# Output of a DFT surrogate for known or invented materials

At the ML-r2SCAN+rVV10 with HSE06 band edges level, the tetragonal BaTe<sub>3</sub>(001)/cubic GeTe(110) interface shows a VBO (BaTe<sub>3</sub> relative to GeTe) of -1.39 eV.

At the ML-r2SCAN+U level, monoclinic RbTlV<sub>2</sub>O<sub>6</sub> in C2/c, no. 15 shows a bulk elastic modulus of 28.9 GPa.

At the ML-r2SCAN level, LaPaO4 in P4/mmm (remark: without LO-TO splitting) shows a top zone-centre optical mode of 569 cm^-1.

At the ML-r2SCAN+rVV10 with HSE06 band edges level, ML MoTe<sub>2</sub> contacted by Ni(111) (remark: this method failed a lab check) shows a Φ<sub>Bn</sub> of 0.71 eV.

At the ML-HSE06 level, a (010) slab of monoclinic Sr<sub>2</sub>TmTaO<sub>6</sub> in P2<sub>1</sub>/c, no. 14 (from the bulk band edges) (remark: 4f levels left out) shows an ionisation energy of 7.36 eV.

At the ML-HSE06 level, cubic CaBa<sub>3</sub>Te<sub>4</sub> in I4<sub>1</sub>32, no. 214 shows a predicted bandgap of 2.33 eV.

According to ML-r2SCAN+rVV10, rhombohedral KLa<sub>2</sub>Sb<sub>2</sub>F<sub>9</sub> in R-3, no. 148 has a bulk elastic modulus of 46.0 GPa.

At the ML-r2SCAN level, a film of largely disordered Ca on a-Al<sub>2</sub>O<sub>3</sub>, with 7 interfacial O atoms per nm² (remark: a learned potential made the glass; this method failed a lab check) shows an eWF of 3.11 eV.

According to ML-r2SCAN+U, RbNpO2(NO3)3 in R-3c has a formation enthalpy of -1.28 eV/atom.

At the ML-r2SCAN level, rhombohedral Ni<sub>2</sub>Sn<sub>5</sub> in R-3m, no. 166 shows an intraband plasma frequency of 5.56 eV.

According to ML-r2SCAN+rVV10 with HSE06 band edges, ML SnO contacted by Td-MoTe<sub>2</sub> (remark: this method failed a lab check) has a Φ<sub>Bn</sub> of 2.51 eV.

According to an ML model of the study of a defect (r2SCAN+rVV10, against HSE06's band edges), chromium replacing gallium (CrGa) in orthorhombic AgGaTeSe in I2<sub>1</sub>2<sub>1</sub>2<sub>1</sub>, no. 24 (remark: further charges may be stable) has a formation energy of the defect with the Fermi level at mid-gap, under growth conditions that favour it of 1.26 eV.